Wherever a method is named below, the value is a machine-learned estimate of what it would give, not a calculation or measurement. Some random noise has been added.

Our estimated HSE06 estimate of the neutral-state binding energy for SnO with Mn at an interstitial site sitting right next to one Zn atom in an interstitial position is about 0.5 eV.
The predicted segregation energy (negative when the best interface site is more stable than a site inside the semiconductor) for a single H interstitial in the interfacial region of V3Si (A15)/SiGe(110) (remark: an idealized interface), using estimated r2SCAN, is -1.3 eV.
Estimated total complex binding energy (summed formation energies of the neutral constituents minus that of the neutral cluster) for a monovacancy with two Ge and two Se substituted in its first shell in silicon (estimated HSE06): 6.6 eV.
When the Mo/Si(111) interface with the Cr_i defect (remark: an idealized interface) is treated with estimated r2SCAN, the bulk-to-interface transfer energy (dopant energy at the best interface site minus that in the semiconductor) is -2.8 eV.
We report the estimated HSE06 neutral binding energy (referenced to the two isolated neutral defects, positive if pairing is favoured) for a complex of Ag on the Cd sublattice and Al at an interstitial site at nearest-neighbour separation in CdTe (F-43m) as about 1.6 eV.
Evaluating the neutral binding energy (referenced to the two isolated neutral defects, positive if pairing is favoured) for the 1NN complex of the Mn-on-Zn substitution with a single Sr atom replacing Zn in zinc-blende ZnSe with estimated HSE06 gives 0.9 eV.
